ML-r2SCAN+rVV10 predicts that NaCu2AsSe4 (space group I-42m) (temperature: 300) has a mean lattice thermal conductivity with one isotope of each element at 300 K by the Boltzmann equation in r2SCAN of 0.9 W/(m K). ML-r2SCAN+rVV10 predicts that Si2SeS (space group Pmc21) has a mean lattice thermal conductivity with one isotope of each element at 300 K by the Boltzmann equation in r2SCAN of 10 W/(m K). ML-r2SCAN+rVV10 predicts that HgLu2Se4 (space group No. 227) (at 300 K) has an isotopically pure lattice thermal conductivity of 1.5 W/(m K). ML-r2SCAN predicts that Ca2O5Y2 (space group No. 186) has a mean lattice thermal conductivity with one isotope of each element at 300 K by the Boltzmann equation in r2SCAN of 5 W/(m K). ML-r2SCAN predicts that Hf2N2Se (space group No. 194) (at 300 K) has an isotopically pure lattice thermal conductivity of 19 W/(m K). ML-r2SCAN+U+rVV10 gives AlP2 (space group No. 186) (at 300 K) an isotopically pure lattice thermal conductivity of 39 W/(m K). ML-r2SCAN predicts that CsN3Zr2 (space group No. 187) (at 300 K) has an isotopically pure lattice thermal conductivity of 11 W/(m K). ML-r2SCAN gives Ba2F18Ni7 (space group No. 2) (at 300 K) an isotopically pure lattice thermal conductivity of 2.9 W/(m K). ML-r2SCAN gives Na3O26Rh2Ta2Ti6Y3 (space group No. 12) (at 300 K) an isotopically pure lattice thermal conductivity of 2.7 W/(m K). ML-r2SCAN predicts that AgCaCl8Li2MgNa (space group No. 60) has a mean lattice thermal conductivity with one isotope of each element at 300 K by the Boltzmann equation in r2SCAN of 0.7 W/(m K). ML-r2SCAN predicts that Sr2BiRuO6 (space group P21/c) (at 300 K) has an isotopically pure lattice thermal conductivity of 1.6 W/(m K). ML-r2SCAN predicts that AgAl3Cs2F12 (space group No. 166) has a mean lattice thermal conductivity with one isotope of each element at 300 K by the Boltzmann equation in r2SCAN of 1.2 W/(m K). ML-r2SCAN predicts that Cl2CoO6 (space group No. 4) (at 300 K) has an isotopically pure lattice thermal conductivity of 1.3 W/(m K). ML-r2SCAN predicts that AgAlSTe (space group No. 9) has a mean lattice thermal conductivity with one isotope of each element at 300 K by the Boltzmann equation in r2SCAN of 1.1 W/(m K). ML-r2SCAN+rVV10 predicts that AsBi3O3Se3 (space group No. 1) (temperature: 300) has a mean lattice thermal conductivity with one isotope of each element at 300 K by the Boltzmann equation in r2SCAN of 0.8 W/(m K). ML-r2SCAN+rVV10 gives As3HgS6Tl (space group No. 113) a mean lattice thermal conductivity with one isotope of each element at 300 K by the Boltzmann equation in r2SCAN of 0.4 W/(m K). ML-r2SCAN+rVV10 predicts that ordered Cs2SnTe1.75SeS0.25 (space group No. 12) (temperature: 300) has a mean lattice thermal conductivity with one isotope of each element at 300 K by the Boltzmann equation in r2SCAN of 0.24 W/(m K). ML-r2SCAN+rVV10 predicts that As8Ga2GeIn6Se3 (space group No. 4) (temperature: 300) has a mean lattice thermal conductivity with one isotope of each element at 300 K by the Boltzmann equation in r2SCAN of 5 W/(m K). ML-r2SCAN gives C3H4N4 (space group No. 2) (at 300 K) an isotopically pure lattice thermal conductivity of 2.6 W/(m K). ML-r2SCAN predicts that CsSi3BP4 (space group C2/m) (at 300 K) has an isotopically pure lattice thermal conductivity of 5 W/(m K). ML-r2SCAN+rVV10 predicts that NaTe4Y (space group No. 5) (at 300 K) has an isotopically pure lattice thermal conductivity of 1.0 W/(m K). ML-r2SCAN+rVV10 predicts that BrNdS (space group No. 14) (temperature: 300) has a mean lattice thermal conductivity with one isotope of each element at 300 K by the Boltzmann equation in r2SCAN of 1.7 W/(m K). ML-r2SCAN+rVV10 predicts that FrErMg2CdSe2O3 (space group P21/c) has a mean lattice thermal conductivity with one isotope of each element at 300 K by the Boltzmann equation in r2SCAN of 2.1 W/(m K). ML-r2SCAN gives CeRb9Se2Te8V2 (space group No. 25) a mean lattice thermal conductivity with one isotope of each element at 300 K by the Boltzmann equation in r2SCAN of 0.3 W/(m K).